{"formula": "Im-3m Na(110) on I4/mmm WSi2(101)", "xc": "ML-r2SCAN+rVV10", "remark": "this method failed a lab check", "ideal work of separation [J m⁻²]": 1.5}